README: all listed values are machine-learned estimates of what the stated method would give and should not be cited as calculations or measurements. Some random noise has been added.

Q: What is the ML-predicted r²SCAN+rVV10 relaxed separation work for tetragonal zirconia-type ZrO2 (101) coated with Na (110), with 4.4 atoms/nm² of carbon at the boundary (remark: this method failed a lab check: a work of adhesion's change between two substrates)? A: 0.5 J/m^2.
Method: ML-predicted DFT (r2SCAN); property: relaxed separation work (lower of the values for leaving the impurity on the film or on the substrate); structure: the Bi (0001)-on-tetragonal zirconia-type ZrO2 (101) interface carrying magnesium at a dose of 9.5e14 cm^-2 (remark: not checked against measurements); value: 0.6 J/m^2.
What does ML-predicted r²SCAN+rVV10 give for the work of separation (relaxed, with the impurity staying on whichever surface gives the lower energy) of an interface holding oxygen impurities at 4.5e14 cm⁻² between Sn (100) and TaSi2 (10-11) (remark: this method has passed no lab check, and failed one on pairs that react)? about 0.9 J/m^2.
ML-predicted r²SCAN+rVV10 puts the work of separation for Pt (111) in contact with rutile-type GeO2 (110) across an interface containing sulfur at 0.42 monolayer coverage (remark: this method failed a lab check: a work of adhesion's change between two substrates) at about 0.5 J/m^2.
We consider the Au (001)/TiSi (110) junction incorporating 1/3 ML of hydrogen (remark: this method has passed no lab check, and failed one on pairs that react), for which the ML-predicted r²SCAN+rVV10 separation energy per unit area (after relaxation, impurity kept on the side that minimizes the energy) is about 2.5 J/m^2.
Applied to a film of V (110) on Y2O3 (110) with 0.17 ML of manganese at the interface (remark: this method failed a lab check: a work of adhesion's change between two substrates), ML-predicted r²SCAN+rVV10 gives the work of adhesion (energy per area to part the interface into relaxed surfaces, leaving the impurity where the energy is lower) as 2.1 J/m^2.
The short answer is that the ML-predicted DFT (r2SCAN) work of adhesion (energy per area to part the interface into relaxed surfaces, leaving the impurity where the energy is lower) for Cr (110) on PbWO4 (101) with nitrogen at an areal density of 2.8 nm^-2 trapped beneath the film (remark: not checked against measurements) is about 0.61 J/m^2.
With ML-predicted r²SCAN+rVV10, the relaxed separation work (lower of the values for leaving the impurity on the film or on the substrate) for the Al (111)/TaB (111) interface after the addition of hydrogen at a dose of 5.5e14 cm^-2 (remark: this method has passed no lab check, and failed one on pairs that react) is about 2.2 J/m^2.
The ML-predicted r²SCAN+rVV10 functional places the film-substrate work of separation (including relaxation, with the impurity remaining on the surface where it is more stable) for the Tl (0001)/PtCoO2 (11-20) boundary decorated with 1.12 ML of carbon (remark: this method has passed no lab check, and failed one on pairs that react) at 0.6 J/m^2.
Within the ML-predicted r²SCAN+rVV10 approximation, the work of adhesion (energy per area to part the interface into relaxed surfaces, leaving the impurity where the energy is lower) for Ir (111) on ZnGa2O4 (001) with 2.9 sulfur atoms per square nanometre where the two meet (remark: this method failed a lab check: a work of adhesion's change between two substrates) takes the value 0.5 J/m^2.
For Hf-terminated SrHfO3 (101) covered first with chlorine impurities at 2.3e14 cm⁻² and then with La (001) (remark: this method failed a lab check: a work of adhesion's change between two substrates), the relaxed separation energy per unit area at the ML-predicted r²SCAN+rVV10 level of theory is about 1.51 J/m^2.
The short answer is that the ML-predicted r²SCAN+rVV10 relaxed adhesion energy (work per area to split the interface, minimized over which surface keeps the impurity) for the TiN (001)/TaN-terminated Ta2N (11-21) boundary decorated with fluorine impurities at 8.8e14 cm⁻² (remark: this method has passed no lab check, and failed one on pairs that react) is about 1.0 J/m^2.
The ML-predicted r²SCAN+rVV10 functional places the relaxed separation work (lower of the values for leaving the impurity on the film or on the substrate) for La2O3 (0001) covered first with 9.4 atoms/nm² of boron and then with Pd (111) (remark: this method failed a lab check: a work of adhesion's change between two substrates) at about 1.6 J/m^2.
For a system consisting of the CuAu (101)-on-Hf-terminated HfB2 (0001) interface carrying 2.6e14 atoms/cm² of sulfur (remark: not checked against measurements), the ML-predicted DFT (r2SCAN) relaxed work of separation (impurity left on the energetically preferred surface) is 2.1 J/m^2.
We report the ML-predicted DFT (r2SCAN) relaxed adhesion energy (work per area to split the interface, minimized over which surface keeps the impurity) for ε-TaN-type TaN (11-20) coated with Ru (0001), with 1.2e15 carbon atoms per square centimetre at the boundary (remark: not checked against measurements) as 1.47 J/m^2.
The work of separation after relaxation for the interface between CuPd (110) and rutile-type GeO2 (110) containing 5.6e14 boron atoms per square centimetre (remark: not checked against measurements), according to ML-predicted DFT (r2SCAN), is 1.1 J/m^2.
Result for Sn (100) bonded to LiTaO3 (10-10) with 7.8 atoms of boron per square nanometre in between (remark: not checked against measurements), ML-predicted DFT (r2SCAN) level, relaxed separation work (lower of the values for leaving the impurity on the film or on the substrate): about 0.58 J/m^2.
